Surrogate-model predictions

B4 ZnO, one Si atom in place of a host Zn atom in the first coordination shell of one Se atom in place of a host O atom by ML-predicted HSE06 → binding energy with the Fermi level at the valence band's top -0.7 eV
SiC, Bi on interstitial sites in the +2 charge state, 4H by ML-predicted HSE06 → migration barrier 2.95 eV
zinc-blende ZnS, single Zn vacancy as a nearest neighbour of an extra S atom between lattice sites by ML-predicted HSE06 (remark: shallow levels aren't counted) → transition level above valence band (0/-1) 1.6 eV
rhombohedral perovskite LaAlO3, complex of a potassium atom at an interstitial site and a Ni_i interstitial by surrogate HSE06 → charge-conserving binding energy for K_i(+1) + Ni_i(+3) → K_i–Ni_i(+4) -0.35 eV